Q: What does ML-r2SCAN meta-GGA give for a (011̄1)-oriented surface of Hf₂TiC₃ [P3̄m1, No. 164]?
A: The work function is 3.93 eV.

Q: What does ML-r2SCAN+rVV10 give for Be₂Ga₄Te₆SeS [C2/m, No. 12] (at 300 K)?
A: The isotopically pure lattice thermal conductivity is 5.1 W m-1 K-1.

Task: estimate the ML-r2SCAN+rVV10 result for the 1L-PtTe₂/Sb (0001) interface.
Answer: W_ad (unrelaxed) 0.31 J m-2

Task: estimate the ML model of a learned potential result for amorphous Ga17Ge11Si10Se62.
Answer: ρ 4.07 g/cm^3

Task: estimate the ML-HSE06 + SOC result for In₀.₁₂₅Ga₀.₈₇₅As₀.₆₈₇₅P₀.₃₁₂₅/Ga₀.₇₅In₀.₂₅As grown on GaAs(110) (remark: this method failed a lab check).
Answer: VBO (In₀.₁₂₅Ga₀.₈₇₅As₀.₆₈₇₅P₀.₃₁₂₅ relative to In₀.₂₅Ga₀.₇₅As) -0.24 eV

Q: What does an ML model of a dielectric-dependent hybrid + SOC give for β-Al0.5Ga1.5O3/β-Al1.5In0.5O3 on β-AlIn0.25Ga0.75O3(−201) (remark: this method failed a lab check)?
A: The VBO (β-Al₀.₅Ga₁.₅O₃ relative to β-Al₁.₅In₀.₅O₃) is 0.01 eV.

Task: estimate the ML-HSE06 hybrid DFT result for K₂MgSb₄Ru₂O₁₃ [P1̄, No. 2].
Answer: clamped-ion dielectric permittivity ε(∞) 4.41

Q: What does ML-r2SCAN+rVV10 with HSE06 band edges give for Pm-3m FeNi3(100) on P21/c La2SiO5(100) (remark: this method failed a lab check)?
A: The electron Schottky barrier is 2.32 eV.

Q: What does ML-r2SCAN meta-GGA give for Na₃Zn₂PdO₆ [C2/m, No. 12]?
A: The heat of formation is -1.34 eV/atom.

Task: estimate the ML-r2SCAN meta-GGA result for Ni with Mg in solid solution (500 K).
Answer: Gibbs free energy of grain boundary segregation -0.58 eV

Task: estimate the ML-r2SCAN meta-GGA result for a (111)-oriented surface of Fe₁₃Ir₃ [Pm3̄m, No. 221].
Answer: γ_surf 2.68 J m-2

Q: What does ML-r2SCAN+rVV10 give for a (230)-oriented surface of MgGa₂GeP₄ [Pmn2₁, No. 31]?
A: The γ_surf is 0.90 J m-2.

Task: estimate the ML-r2SCAN meta-GGA result for a neutral missing Sb atom in SbPtZn₂ [Cmcm, No. 63] (Sb-rich).
Answer: formation energy 1.19 eV

Q: What does an ML model of a dielectric-dependent hybrid + SOC give for PbTiO₃/Ba₀.₅Pb₀.₅Hf₀.₇₅Ti₀.₂₅O₃ grown on SrTiO₃(001) (remark: this method failed a lab check)?
A: The CBO (Ba₀.₅Pb₀.₅Hf₀.₇₅Ti₀.₂₅O₃ relative to PbTiO₃) is 0.69 eV.

Q: What does ML-r2SCAN meta-GGA give for Lu5Si3 on Si(001), with segregated Zr?
A: The interface energy E_int is 0.65 J m-2.

Q: What does ML-r2SCAN meta-GGA give for a (101̄1)-oriented surface of Mg₂TiVWN₅ [P6₃mc, No. 186]?
A: The work function is 3.56 eV.

Q: What does ML-r2SCAN meta-GGA give for a (401̄)-oriented surface of CuAu₂Zn₆ [C2/m, No. 12]?
A: The γ_surf is 0.95 J m-2.

Q: What does ML-r2SCAN meta-GGA give for Ni₄Rh₄Zn [I4/mmm, No. 139]?
A: The heat of formation is -0.02 eV/atom.

Task: estimate the ML-r2SCAN+U result for the (131) surface of ZnNi3O4 [Cmmm].
Answer: γ_surf 1.15 J m-2

Q: What does ML-r2SCAN meta-GGA give for a (101̄)-oriented surface of Ge(TeO₃)₂ [P2₁/c, No. 14] (from the bulk band edges)?
A: The ionization energy is 7.42 eV.

Task: estimate the ML-r2SCAN meta-GGA result for GaGeTe glass (atomic ratio Ga:Ge:Te = 22:28:50) (remark: a learned potential made the glass).
Answer: static dielectric constant ε_0 20.2

Q: What does ML-r2SCAN meta-GGA give for amorphous Mg64Ta22Si14 oxide (remark: a learned potential made the glass)?
A: The predicted gap with tail states is 4.01 eV.

Q: What does ML-r2SCAN+rVV10 give for HgCd₃As₂Cl₂ [P2/m, No. 10]?
A: The heat of formation is -0.57 eV/atom.

Q: What does ML-r2SCAN meta-GGA give for YScZnCa [P-4]?
A: The heat of formation is -0.10 eV/atom.